Machine-learning estimates, not calculations

[ML-estimated r²SCAN+rVV10] cubic LaSn3(110)/skutterudite IrSb3(110) interface (remark: this method failed a lab check: work of separation): ideal work of separation (W_sep) = 1.79 J/m2
[ML-estimated r²SCAN+rVV10] tetragonal AlInAs2(001) [zincblende (100)]/cubic IrP3(100) interface: ideal work of separation (W_sep) = 1.18 J/m2
[ML-estimated r²SCAN+rVV10] η′-Cu6Sn5(001)/cubic CdTe(110) interface (remark: this method failed a lab check: work of separation): ideal work of separation (W_sep) = 0.75 J/m2
[ML-estimated r²SCAN+rVV10] Mg(0001) on NbB(010) (CrB structure) (remark: this method has passed no lab check, and failed one on pairs that react): separation work = 2.61 J/m2
[ML-estimated r²SCAN+rVV10] fcc Pt(111)/cubic BeSe(110) interface (remark: this method failed a lab check: work of separation): ideal work of separation (W_sep) = 1.57 J/m2
[ML-estimated r²SCAN+rVV10] rhombohedral MgAl2Se4(0001)/hexagonal AcCl3(10-10) interface: ideal work of separation (W_sep) = 0.13 J/m2
[ML-estimated r²SCAN+rVV10] orthorhombic Ni3B(010)/cubic NbN(100) interface: ideal work of separation (W_sep) = 3.42 J/m2
[ML-estimated r²SCAN+rVV10] orthorhombic CaAg(001)/trigonal Co2AlSi2(0001) interface: ideal work of separation (W_sep) = 2.27 J/m2
[ML-estimated r²SCAN+rVV10] C15 MgCu2(110)/rhombohedral KNdS2(10-14) interface (remark: this method failed a lab check: work of separation): ideal work of separation (W_sep) = 1.06 J/m2
[ML-estimated r²SCAN+rVV10] orthorhombic InGaN2(110) [wurtzite (10-10)]/orthorhombic BaSiO3(001) interface: ideal work of separation (W_sep) = 1.41 J/m2
[ML-estimated r²SCAN+rVV10] Fm-3m AcH2(111) on C2/m TaSb2(20-1): ideal work of separation (W_sep) = 1.58 J/m2
[ML-estimated r²SCAN+rVV10] AlB2-type ThNi2(0001)/L12 HfIr3(111) interface: ideal work of separation (W_sep) = 4.52 J/m2
[ML-estimated r²SCAN+rVV10] MAX-phase Ti2GaN(0001)/cubic FeRh(110) interface: ideal work of separation (W_sep) = 4.59 J/m2
[ML-estimated r²SCAN+rVV10] orthorhombic Sr3GeO(100)/cubic CdS(110) interface: ideal work of separation (W_sep) = 1.62 J/m2
[ML-estimated r²SCAN+rVV10] P-62m TaN(11-20) on P-3m1 Ag2F(01-11): ideal work of separation (W_sep) = 1.23 J/m2
[ML-estimated r²SCAN+rVV10] cubic LaPd3(111)/tetragonal Hf2Ge(112) interface: ideal work of separation (W_sep) = 3.27 J/m2